Estimated by a model fitted to DFT

Compound  Space group  Case  Functional  Remark  Result
theta-alumina  -  N–Ga complex (N_i–Ga_Al)  ML-estimated HSE06  -  E_bind (Ga_Al (q = 0) + N_i (q = +1) ⇌ (Ga_Al-N_i) (q = +1), positive means attraction) -0.02 eV
cubic scandium oxide  Ia-3  Sc–Ti complex (Sc_i–Ti_Sc)  estimated HSE06  -  E_bind (neutral pair from neutral constituents, positive means attraction) 1.68 eV
monoclinic gallium oxide  -  Ti–P complex (Ti_Ga–P_O)  surrogate HSE06  shallow levels aren't counted  (+4/+2) charge transition level below the CBM 2.68 eV
4H-SiC  P63mc  Mg on Si's site next to O on Si's site  ML-predicted HSE06  shallow levels aren't counted  (−1/−2) charge transition level below the CBM 0.96 eV